# Properties predicted by machine learning for materials that may not exist (not first-principles results)

ML-r2SCAN meta-GGA run on hexagonal La2Y in P6_3/mmc finished: figure of merit ρ0λ = 18 ×10⁻¹⁶ Ω m²
ML-r²SCAN+rVV10 run on P4_2/mbc PdSe(100) with a P4_2/mnm MgF2(101) overlayer finished: interface dipole barrier = 0.0 eV
ML-r²SCAN+U shifted to the HSE06 gap run on FeF3 in I4/mcm finished: n (E ∥ c, λ = 589 nm) = 1.6
ML-r2SCAN meta-GGA run on hexagonal Ti2Ni3Al in P-62m finished: bulk modulus under hydrostatic loading = 172 GPa
ML-r2SCAN meta-GGA run on monoclinic Dy2Pt2Si in C2/c finished: ν = 0.35
ML-r2SCAN meta-GGA run on tetragonal Ca4Al3Zn5In in P-4m2 finished: optical absorption per unit volume of a small spherical particle in water between 400 and 700 nm = 18 μm²/μm³
ML-HSE06 hybrid DFT run on Ga2S5 in C2/m finished: predicted energy gap including spin-orbit interaction = 2.3 eV
ML-r²SCAN+rVV10 shifted to the HSE06 gap run on monoclinic PH6S10BrF in P2_1/c finished: real refractive index (589 nm) = 2.2